Predictions of a model fitted to DFT for materials that may not exist (not simulated directly).

LiZnP(110) [F-43m]/PtF4(100) [Fdd2] heterostructure; ML-r2SCAN+rVV10 with HSE06 band edges; valence band offset (film relative to the substrate): 1.73 eV
Cmcm BaCu4S3(010) on R-3m BaSiF6(11-20); ML-r2SCAN+rVV10 with HSE06 band edges; valence band offset (film relative to the substrate): 6.60 eV
ScAlN2(010) [Pmc2_1] [wurtzite (10-10)]/CaP(10-10) [P-62m] heterostructure; ML-r2SCAN+rVV10 with HSE06 band edges; valence band offset (film relative to the substrate): -1.86 eV
Si3N4(10-10) [P6_3/m]/Te2O5(001) [P2_1] heterostructure; ML-r2SCAN+rVV10 with HSE06 band edges; valence band offset (film relative to the substrate): 1.16 eV
P3121 AlAsO4(0001) on P63/mmc Al5C3N(0001); ML-r2SCAN+rVV10 with HSE06 band edges; valence band offset (film relative to the substrate): -3.98 eV
NdOCl(001) [P4/nmm]/AlAs(100) [F-43m] heterostructure, lattice match 2; ML-r2SCAN+rVV10 with HSE06 band edges (remark: 4f levels left out); valence band offset (film relative to the substrate): -2.94 eV
Al5C3N(0001) [P6_3/mmc]/ZnO(11-20) [P6_3mc] heterostructure; ML-r2SCAN+rVV10 with HSE06 band edges; valence band offset (film relative to the substrate): 1.60 eV
SrMg2Sb2(0001) [P-3m1]/TiCoSb(110) [F-43m] heterostructure; ML-r2SCAN+rVV10 with HSE06 band edges; valence band offset (film relative to the substrate): -0.15 eV
R-3m Ba3V2O8(01-12) on Fd-3m Si(110); ML-r2SCAN+rVV10 with HSE06 band edges; valence band offset (film relative to the substrate): -3.91 eV
SiC2N4(110) [Pn-3m]/BiFeO3(11-20) [R3c] heterostructure; ML-r2SCAN+rVV10 with HSE06 band edges; valence band offset (film relative to the substrate): -0.10 eV
F-43m SiC(110) on R-3m NaTmS2(10-14); ML-r2SCAN+rVV10 with HSE06 band edges (remark: 4f levels left out); valence band offset (film relative to the substrate): 0.53 eV
NaBr(110) [Fm-3m]/GeAsSe(001) [Pnna] heterostructure; ML-r2SCAN+rVV10 with HSE06 band edges; valence band offset (film relative to the substrate): -0.85 eV
Ta2O5(110) [C2/c]/TiPtGe(100) [F-43m] heterostructure, lattice match 3; ML-r2SCAN+rVV10 with HSE06 band edges; valence band offset (film relative to the substrate): -3.51 eV
R-3m SrZrN2(10-14) on P4mm PbTiO3(100); ML-r2SCAN+rVV10 with HSE06 band edges; valence band offset (film relative to the substrate): 0.96 eV
GeSb2Te4(0001) [R-3m]/MoTe2(0001) [P6_3/mmc] heterostructure, lattice match 2; ML-r2SCAN+rVV10 with HSE06 band edges; valence band offset (film relative to the substrate): 0.49 eV
CuInO2(01-12) [R-3m]/AlP(110) [F-43m] heterostructure, lattice match 2; ML-r2SCAN+rVV10 with HSE06 band edges; valence band offset (film relative to the substrate): -0.14 eV
PbSe(100) [Fm-3m]/YTaO4(001) [P2/c] heterostructure; ML-r2SCAN+rVV10 with HSE06 band edges; valence band offset (film relative to the substrate): 3.80 eV
LiCl(100) [Fm-3m]/Ba3In2O6(001) [I4/mmm] heterostructure; ML-r2SCAN+rVV10 with HSE06 band edges; valence band offset (film relative to the substrate): -1.12 eV
I-43m Li3NbO4(100) on Fm-3m RbCl(100); ML-r2SCAN+rVV10 with HSE06 band edges; valence band offset (film relative to the substrate): 0.22 eV
InP(110) [F-43m]/NiPS3(001) [C2/m] heterostructure; ML-r2SCAN+rVV10 with HSE06 band edges; valence band offset (film relative to the substrate): 1.32 eV
Fm-3m NaBr(100) on F-43m YNiBi(110), fit 3; ML-r2SCAN+rVV10 with HSE06 band edges; valence band offset (film relative to the substrate): -4.63 eV
Fm-3m BaTe(100) on Fm-3m SrS(100); ML-r2SCAN+rVV10 with HSE06 band edges; valence band offset (film relative to the substrate): 1.00 eV
CaP(10-10) [P-62m]/Li3As(0001) [P6_3/mmc] heterostructure; ML-r2SCAN+rVV10 with HSE06 band edges; valence band offset (film relative to the substrate): 0.41 eV
InGaN2(100) [Pmc2_1] [wurtzite (11-20)]/Au2O3(010) [Fdd2] heterostructure, lattice match 2; ML-r2SCAN+rVV10 with HSE06 band edges; valence band offset (film relative to the substrate): 0.28 eV